Estimated by a model fitted to DFT

Compound & Space group & System & Method & Remark & Result \\
\hline
rutile GeO2 & P42/mnm & Be on Ge's site next to interstitial H & ML-predicted HSE06 & shallow levels aren't counted & thermodynamic 0/-1 level above the valence band 0.85 eV \\
zinc-blende BAs & - & Zr on B moving with a neighbouring V_B with charge -2 & ML-estimated r2SCAN & - & migration barrier 3.78 eV \\
SiC & - & interstitially diffusing Cu in the 0 charge state, 3C & surrogate r2SCAN & - & migration barrier 1.48 eV \\
wurtzite BeO & - & Hf_Be substitution paired with S in place of one O atom & ML-estimated HSE06 & shallow levels aren't counted & transition level above valence band (0/-2) 8.55 eV \\
wurtzite GaN & P63mc & Lu_Ga substitutional defect and the S_N substitutional defect side by side & ML-estimated HSE06 & - & neutral complex dissociation energy -0.16 eV \\
θ-Al2O3 & C2/m & N_i interstitial beside a phosphorus atom occupying an oxygen site & ML-estimated HSE06 & shallow levels aren't counted & thermodynamic 0/-2 level above the valence band 4.28 eV \\
diamond cubic Si & - & C_Si-Si_i complex & surrogate HSE06 & shallow levels aren't counted & location of ε(0/-1) above the valence band edge 1.02 eV \\
AlN & P63mc & Pd_i [+2], wurtzite & ML-r2SCAN & - & migration barrier 1.51 eV \\
monoclinic Ga2O3 & - & Cl_O-C_i pair & estimated HSE06 & - & association energy for Cl_O(+1) + C_i(+1) → Cl_O–C_i(+2) -0.81 eV \\
wurtzite ZnO & - & Ga_Zn-Zn_i complex & ML-estimated HSE06 & shallow levels aren't counted & +3/+1 charge-state transition energy above the VBM 2.27 eV \\
zinc-blende GaP & F-43m & nearest-neighbour pair of one Mg atom in place of a host Ga atom and Ta at a site normally held by Ga & estimated HSE06 & - & neutral-state association energy 1.75 eV \\
GaSb & - & Hf substituting Ga and migrating via a Ga vacancy, q = -4, zinc-blende & ML-estimated r2SCAN & - & hopping barrier for long-range diffusion 2.16 eV \\
rock-salt MgO & - & F on O's site next to interstitial Na & surrogate HSE06 & shallow levels aren't counted & location of ε(+2/0) above the valence band edge 6.13 eV \\
m-ZrO2 & - & C replacing a Zr atom next to a Mn atom at an interstitial site & estimated HSE06 & - & reaction energy gain for C_Zr(-4) + Mn_i(-1) → C_Zr–Mn_i(-5) 1.86 eV \\
cubic BN & - & Hf replacing a B atom beside C in place of one B atom & ML-HSE06 & shallow levels aren't counted & 0/-1 ionization level above the VBM 5.28 eV \\
ZrSiO4 & I41/amd & nearest-neighbour pair of one F atom in place of a host O atom and Ge on the Si sublattice & surrogate HSE06 & - & binding energy for all-neutral constituents 1.11 eV \\
HfO2 & Pca21 & complex of carbon at a hafnium site and a chromium atom at an interstitial site & ML-predicted HSE06 & - & reaction energy gain for C_Hf(0) + Cr_i(+2) → C_Hf–Cr_i(+2) 2.12 eV \\
crystalline InGaZnO4, with Ga and Zn ordered in rows & - & Lu on In's site next to Ti on In's site & ML-HSE06 & - & binding energy evaluated at the valence band's top 0.08 eV \\
rhombohedral LaAlO3 & - & As on La's site next to Li on Al's site & estimated HSE06 & - & fixed-charge binding energy for As_La(+2) + Li_Al(-2) → As_La–Li_Al(0) 1.2 eV \\
hexagonal La2O3 & - & one Ga atom in place of a host La atom paired with a single F atom replacing O at nearest-neighbour distance & ML-estimated HSE06 & shallow levels aren't counted & CBM-referenced depth of ε(+1/-1) 1.11 eV \\
germanium & - & P-on-Ge substitution paired with an interstitial Co atom at nearest-neighbour distance & ML-HSE06 & shallow levels aren't counted & +2/0 charge-state transition energy above the VBM 0.62 eV \\
fluorite CaF2 & - & Si on the Ca sublattice with the K interstitial as its nearest neighbour & ML-predicted HSE06 & - & binding energy with the Fermi level at the conduction band's bottom 2.12 eV \\
zinc-blende InP & - & nearest-neighbour pair of an extra F atom between lattice sites and Na at a site normally held by In & estimated HSE06 & - & complex binding energy for total charge -1 1.23 eV \\
zinc-blende ZnSe & - & single Ta atom replacing Zn directly beside Li occupying one Zn site & ML-predicted HSE06 & - & binding energy (positive if they attract) (between neutral defects) 2.68 eV \\